Properties predicted by machine learning for possibly hypothetical materials (not calculations)

SbTiPO (P4/nmm) / ML-DFT-r2SCAN / formation energy per atom -1.31 eV atom⁻¹
In0.3125Ga0.6875As0.125Sb0.875/In0.75Ga0.25As0.8125P0.1875 on InP(001) / ML-HSE06 with spin–orbit coupling (remark: this method failed a lab check) / conduction band offset (second layer relative to the first layer) -0.64 eV
TiTaSbO$_{6}$ (Pna2$_{1}$), point defect $\mathrm{N_{O}}$ / an ML model of the study of a defect (r2SCAN, against HSE06's band edges) (remark: further charges may be stable) / defect formation energy for a midgap Fermi level, minimized over the allowed atomic chemical potentials 2.17 eV
YZr$_{3}$N$_{4}$ (Cmmm), Zr–Y antisite pair, charge: 0 / ML-DFT-r2SCAN / formation energy of a close antisite pair -0.19 eV
Y$_{3}$Hf$_{8}$Ta$_{12}$C$_{18}$ (C2/m) / ML-DFT-PBEsol / ρ(300 K) 31.7 μΩ cm
GeIrTe (P2$_{1}$/c) / ML-DFT-r2SCAN / incompressibility 137 GPa
HfMo$_{2}$/BAs(001) / ML-DFT-r2SCAN / interfacial energy σ 0.77 J/m^2
YTh2AgTe3Se3 (P1) / ML-HSEsol / static relative permittivity 17.7
CeIrGe$_{3}$ (I4mm), (100) surface / ML-DFT-r2SCAN / vacuum work function 4.09 eV
W$_{12}$Te$_{2}$Se$_{11}$S$_{11}$ (P31m), (11$\bar{2}$2) surface, from the bulk band edges / ML-DFT-HSE06 / ionisation energy 5.19 eV
ScPSe$_{3}$S (P$\bar{1}$), point defect $\mathrm{Pt_{Sc}}$ / ML-DFT-HSE06 (remark: further charges may be stable) / (+/0) defect level above the top of the valence band 0.66 eV
Ni$_{6}$RuMg (I4$_{1}$/amd) / ML-DFT-r2SCAN / shear modulus G 92 GPa
KLiTaCuS$_{4}$ (Pc) / ML-DFT-r2SCAN / high-frequency dielectric constant ε$_{∞}$ 4.27
LiSr$_{2}$IO$_{6}$ (I4/m), point defect $\mathrm{Li_{Sr}}$ / ML-r2SCAN with HSE06 band edges (remark: further charges may be stable) / (+/0) defect level above the top of the valence band 0.67 eV
InGaTe$_{2}$S$_{6}$ (P6$_{3}$mc) / ML-r2SCAN+rVV10 / predicted band gap 0.51 eV
Zn0.5Cd0.5Se/In0.5Ga0.5P on In0.75Ga0.25As(001) / ML-HSE06 with spin–orbit coupling (remark: this method failed a lab check) / conduction band offset (second layer relative to the first layer) 0.17 eV
monoclinic Ba12Ti10PdPtO36 (#3) / ML-DFT-r2SCAN / incompressibility 129 GPa
Rh$_{3}$Pd$_{25}$In$_{4}$ (Fm$\bar{3}$m) / ML-DFT-r2SCAN / predicted band gap 0.00 eV
P-31c Ti3O(10-11) on Pm-3m CsBr(110), fit 2 / ML-r2SCAN+rVV10 with HSE06 band edges (remark: this method failed a lab check) / n-type SBH 0.87 eV
In7HfAs8Os16 (C2/m), (201) surface / ML-r2SCAN+rVV10 / E$_{surf}$ 1.54 J/m^2
Pnma LaYO3(100) on Fm-3m SrS(100), fit 2 / ML-r2SCAN+rVV10 (remark: this method failed a lab check) / ideal work of separation (W$_{sep}$) 0.70 J/m^2
LaMg$_{6}$AlHg$_{2}$Se$_{10}$ (C2/m) / ML-DFT-r2SCAN / ε$_{∞}$ (r2SCAN) 6.73
BaCaTe$_{4}$ (P4/nbm), point defect $\mathrm{N_{Te}}$ / ML-DD-RSH-CAM (remark: further charges may be stable) / (0/-) defect level above the top of the valence band 0.07 eV
Cu$_{2}$MnHfS$_{4}$ (I$\bar{4}$2m) / ML-DFT-HSE06 / predicted band gap 2.57 eV